Surrogate-model predictions

Ga occupying one Si site in the first coordination shell of interstitial Be in c-Si was studied in estimated HSE06 (remark: shallow levels aren't counted), where its position of the +1/-1 level above the VBM equals 1.08 eV.